All values below are estimates from a machine-learned model of what the named method would give, not calculations or measurements. Some random noise has been added.

For the work of separation (relaxed separated slabs minus the joined interface, per unit area, with the impurity on its preferred side) for In(101) deposited over an amount of H equivalent to 0.83 ML on VSi-terminated A15-structured V3Si(001) (remark: this method has passed no lab check, and failed one on pairs that react), the ML-estimated r2SCAN+rVV10 value is about 1.3 J/m^2.
Note that the ML-estimated r2SCAN segregation energy (final minus initial energy as the dopant leaves the semiconductor interior for the best interface site) for a single H interstitial at the interface of Si(001) with an overlayer of Cd (remark: an idealized interface) is -1.0 eV.
The relaxed film-substrate work of separation obtained with ML-estimated r2SCAN for the Al3Sc(111)/VSi-terminated A15-structured V3Si(001) junction incorporating 8.4 atoms of Mg per square nanometre (remark: not checked against measurements) is 1.5 J/m^2.
At the ML-estimated HSE06 level, the Eb for neutral defects (isolated defects minus complex) for Te on Ge's site next to interstitial W in diamond-cubic Ge (Fd-3m) is 0.4 eV.
